Surrogate-model predictions for materials that may not exist.

Calculations on Y2PdZn (space group P21/m) with ML-r²SCAN yield an elastic tensor component C44 of 31.0 GPa.
Calculations on GaCr(SbO3)2 (space group R-3) with ML-r2SCAN+U shifted to the HSE06 gap yield a lowest photon energy with direct absorption coefficient α_dir ≥ 1 μm⁻¹ of 3.71 eV.
Calculations on TlAlSe2 (space group I4/mcm) (at 300 K) with ML-r2SCAN+rVV10 yield a lattice component of thermal diffusivity of 0.77 mm²/s.
With ML-r²SCAN, we obtain for Sm2Mg2Fe15 (space group R-3m) a longitudinal wave speed cL of 5.02 km/s.
Calculations on a S-on-Cl substitution (SCl) in lutetium(III) chloride (space group P63/m, #176) with ML-HSE06 (remark: further charges may be stable) yield a (0/+1) level's depth below the conduction band minimum of 4.47 eV.
With ML-r²SCAN, we obtain for ScCo6Ge6 (space group P6/mmm, #191) a vm of 4.08 km/s.
With ML-r2SCAN+rVV10 shifted to the HSE06 gap, we obtain for ScBr2F (space group C2/m) a n(0) of 1.84.
Calculations on ScIrSi3 (space group I4mm, #107) with ML-r²SCAN yield an imaginary part of the interband dielectric function at 1.25 eV of 30.2.
Calculations on Si12H12DyNaO12 (space group P-1, #2) with ML-r2SCAN+rVV10 shifted to the HSE06 gap yield an Abbe no. of 25.6.
With ML-r²SCAN, we obtain for Co2Pd5Cu4Mg (space group P4/mmm, #123) an energetic preference for ferromagnetism over the lowest-lying alternative ordering of -2 meV per magnetic atom.
Calculations on Pnma CoB(210) on C2/m Al2O3(100) with ML-r2SCAN+rVV10 yield a shortest nearest-neighbor distance across the interface of 2.09 Å.
Calculations on Cs2K4Ba3Si3S12 (space group I222, #23) with ML-r²SCAN yield a h⁺ polaron eff. mass of 7.2 m_e.
With ML-r²SCAN, we obtain for stillwellite-type calcium borophosphate (300 K) an upper cut-off frequency enclosing 50% of the integrated spectral thermal conductivity κ(ω) of 137 cm^-1.
Calculations on P-421m BaSe3(101) on R-3c LaAlO3(11-20) with ML-r2SCAN+rVV10 with HSE06 band edges yield a CBO (BaSe3 relative to LaAlO3) of -1.29 eV.
With ML-r2SCAN+U+rVV10 and HSE06, we obtain for NH4Nb(NH3)O(AsO4) (space group P21, #4) a largest longitudinal piezoelectric charge coefficient of 6.3 pC/N.
With ML-r2SCAN+SOC, we obtain for Tl2ZnSiSe4 (space group I-42m, #121) a r2SCAN gap with SOC of 0.74 eV.
With ML-r2SCAN+U, we obtain for ZnCo2GaO6 (space group P1, #1) (300 K) a four-phonon scattering as a percentage of all scattering of heat-carrying phonons of 4.65.
Calculations on LiCs3O2 (space group C2/m, #12) with ML-r2SCAN+rVV10 shifted to the HSE06 gap yield a long-wavelength Δn of 0.040.
With ML-r²SCAN, we obtain for Pd8VTe2 (space group C2/m, #12) a resistivity–mean free path product along the best axis of 19.6 ×10⁻¹⁶ Ω m².
With ML-r²SCAN, we obtain for K11Rb6ZrH21 (space group Imm2, #44) an estimated min. direct gap of 2.73 eV.
With ML-r²SCAN, we obtain for Ta2NbVGa3Sn2 (space group Pnma, #62) a Poisson's ratio σ of 0.246.
Calculations on a hexagonal La(0001)/tetragonal Cu2ZnSiTe4(001) Schottky contact with ML-r2SCAN+rVV10 with HSE06 band edges (remark: this method failed a lab check) yield a barrier height ΦBp of 0.42 eV.
Calculations on Hf2Zr2Ge6Ir7 (space group R-3m, #166) with ML-r²SCAN yield an optical dielectric constant (imaginary part, 633 nm) of 18.2.
Calculations on SrVIrO6 (space group P312, #149) with ML-r2SCAN and HSE06 yield a sub-bandgap reflectance of 0.176.